README: all listed values are machine-learned estimates of what the stated method would give and should not be cited as calculations or measurements. Some random noise has been added.

For nickel monoaluminide (110)/N-ended ε-TaN-type tantalum nitride (11-21) with 14.3 O atoms per square nanometre between film and substrate (remark: this method has passed no lab check, and failed one on pairs that react), ML-estimated r2SCAN+rVV10 gives the work of separation (relaxed separated slabs minus the joined interface, per unit area, with the impurity on its preferred side) as 2.9 J m⁻².
With the ML-estimated r2SCAN+rVV10 functional, the work of separation (relaxed separated slabs minus the joined interface, per unit area, with the impurity on its preferred side) for the lead (111)/ruthenium diboride (110) junction incorporating C impurities at 3.6e14 cm⁻² (remark: this method has passed no lab check, and failed one on pairs that react) works out to about 1.7 J m⁻².
Next is nickel monoaluminide (110) on titanium monoboride (210) with 10.2 atoms of N per square nanometre between them (remark: this method has passed no lab check, and failed one on pairs that react), where ML-estimated r2SCAN+rVV10 puts the relaxed separation energy per unit area at 2.0 J m⁻².
System: the tungsten (110)/scandium diboride (10-11) interface after the addition of 1.2e15 atoms/cm² of O (remark: this method has passed no lab check, and failed one on pairs that react); functional: ML-estimated r2SCAN+rVV10; relaxed film-substrate work of separation: 1.1 J m⁻².
Applied to the interface between titanium (0001) and bismuth oxide (-101) containing Mg at 5.0 atoms per nm² (remark: this method failed a lab check: a work of adhesion's change between two substrates), ML-estimated r2SCAN+rVV10 gives the relaxed adhesion energy (work per area to split the interface, minimized over which surface keeps the impurity) as 4.8 J m⁻².
In the ML-estimated DFT (r2SCAN) description of a film of bismuth (0001) on tungsten trioxide (001) with 9.2e14 atoms/cm² of S at the interface (remark: not checked against measurements), the relaxed interfacial work of separation is 0.0 J m⁻².
Evaluating the work of separation (relaxed, with the impurity staying on whichever surface gives the lower energy) for molybdenum mononitride (0001) covered first with 1/2 ML of Ti and then with osmium (0001) (remark: not checked against measurements) with ML-estimated DFT (r2SCAN) gives about 3.5 J m⁻².
Within the ML-estimated DFT (r2SCAN) approximation, the relaxed work of adhesion for the copper (111)/TiSi-ended pentatitanium trisilicide (0001) stack with 8.4e14 atoms/cm² of C between the layers (remark: not checked against measurements) takes the value 2.2 J m⁻².
Density functional theory with ML-estimated r2SCAN+rVV10 puts the work of adhesion (energy per area to part the interface into relaxed surfaces, leaving the impurity where the energy is lower) for a film of indium (101) on Al-ended Ta2AlC (0001) with H at an areal density of 8.2 nm^-2 at the interface (remark: this method has passed no lab check, and failed one on pairs that react) at 1.1 J m⁻².
The short answer is that the ML-estimated r2SCAN+rVV10 impurity-modified work of separation for the zinc (0001)-on-C-ended tungsten carbide (0001) interface carrying O at 9.8 atoms per nm² (remark: this method has passed no lab check, and failed one on pairs that react) is 1.8 J m⁻².
If you need the work of separation after relaxation for Al3Sc (111) in contact with titanium monosilicide (001) across an interface containing 5.0 atoms of B per square nanometre (remark: not checked against measurements), ML-estimated DFT (r2SCAN) gives 2.5 J m⁻².
